Estimated by a model fitted to DFT

SrPd2(100) [Fd-3m]/Li2Te(111) [Fm-3m] | estimated r2SCAN+rVV10 (remark: this method failed a lab check: work of separation) | work of separation W_sep: 1.03 J/m2
Co2MnSi(111) [Fm-3m]/Rb2PtS2(011) [Immm] | estimated r2SCAN+rVV10 (remark: this method failed a lab check: work of separation) | work of separation W_sep: 1.1 J/m2
Zr2Ni(110) [I4/mcm]/La2Si2O7(001) [P21/c] | estimated r2SCAN+rVV10 (remark: this method failed a lab check: work of separation) | work of separation W_sep: 1.88 J/m2
TaSb2(001) [C2/m]/YSi2(11-20) [P6/mmm] | estimated r2SCAN+rVV10 | work of separation W_sep: 2.21 J/m2
Pb(100) [Fm-3m]/Lu(0001) [P63/mmc] | estimated r2SCAN+rVV10 | work of separation W_sep: 2.13 J/m2
TiIr3(110) [Pm-3m]/Hf3Ge2(100) [P4/mbm] | estimated r2SCAN+rVV10 | work of separation W_sep: 5.35 J/m2
Cu(100) [Fm-3m]/GaSb(110) [F-43m] | estimated r2SCAN+rVV10 (remark: this method failed a lab check: work of separation) | work of separation W_sep: 1.64 J/m2
Fm-3m TbTe(100) on Pm-3m TmIn3(110) | estimated r2SCAN+rVV10 | work of separation W_sep: 1.1 J/m2